# Output of a DFT surrogate

CoCuPtS4 (space group #74); ML-r²SCAN+rVV10; conduction-band effective mass: 0.53 m_e
AlLiO8W2 (space group #15); ML-DFT (r2SCAN); conduction-band effective mass: 4.0 m_e